Approximate values from a learned model (not first-principles results)

## CuMg14Ti in Pmma
ML-r2SCAN results
plasma frequency: 3.66 eV

## Ge2NpOs2 in I4/mmm
ML-r2SCAN results
plasma frequency: 3.63 eV